Rough figures, taken from calculations and perturbed at random

1. monoclinic HfO2, complex of Al on the Hf site and a Cu atom at an interstitial site: approximate HSE06 binding energy (positive if they attract) (Al_Hf(-1) + Cu_i(+1) → Al_Hf–Cu_i(0)) 1.24 eV
2. InP in F-43m, migration of interstitial F, zinc-blende, charge -1: approximate HSE06 energy barrier for diffusion (excluding formation) (in all three dimensions) 0.85 eV
3. ZrSiO4 in I41/amd, V_O-V_Si pair: approximate HSE06 (remark: v_O–v_Si(+2) can rearrange into a lower defect; the host may rearrange around v_O–v_Si(+2); the host may rearrange around v_O–v_Si(+1); v_O–v_Si can rearrange into a lower defect) +2/+1 ionization level above the VBM 1.62 eV
4. bixbyite Sc2O3, Si occupying one Sc site next to N substituting for O: approximate HSE06 energy released by the reaction N_O(0) + Si_Sc(+1) → N_O–Si_Sc(+1) 0.6 eV
5. InGaZnO4 in P2/m, nearest-neighbor pair of a F_i interstitial and substitutional Al on the Ga sublattice, an ordered alloy: approximate HSE06 (remark: Al_Ga–F_i can rearrange into a lower defect; F_i can rearrange into a lower defect) pair binding energy at total charge -1 0.1 eV
6. α-Al2O3, C on the Al sublattice adjacent to Y substituting for Al: approximate HSE06 transition level for +1/0 relative to the VBM 4.49 eV
7. YOF, mobile interstitial Li with charge +1, rhombohedral: approximate r2SCAN (remark: The lowest form's or the saddle's largest moves, in the smaller cell and then in HSE06, add up to over 0.8 Å, so HSE06's value is less sure) migration energy (within the (0 0 1) plane) 1.92 eV
8. zinc-blende SiGe, nearest-neighbour configuration of B occupying one Si site and B occupying one Si site, an ordered alloy: approximate HSE06 (remark: B_Si–B_Si(-2) can rearrange into a lower defect; B_Si(-1) can rearrange into a lower defect) binding energy with pair and constituents neutral -0.04 eV